# Values estimated by a neural network for known or invented materials

With ML-r²SCAN, we obtain for HfV2W in Immm a net magnetic moment of 0.000 μB/atom.
Calculations on Th2Sb3Se in P4mm with ML-r²SCAN yield an interband ε2 (0.5 eV) of 16.8.
With ML-r²SCAN, we obtain for Rh4Y in I4/m a states at Fermi level of 0.96 per eV per atom.
Calculations on PaSF3 in C2/m with ML-r2SCAN + SOC yield a conduction spin splitting of 0.0 meV.
With ML-r²SCAN, we obtain for Hf3S3N2 in Cm an electron Frohlich coupling of 1.53.
Calculations on NiFe3Nb2(PO4)6 in P1 with ML-r2SCAN+U shifted to the HSE06 gap yield a birefringence at long wavelengths of 0.097.
Calculations on ScPtGe in Pmn21 with ML-r²SCAN yield an elastic constant (C44) of 65.9 GPa.
Calculations on SrZrBiSbSe6 in R3 with ML-r²SCAN yield a cohesive energy with spin-orbit coupling of 3.66 eV/atom.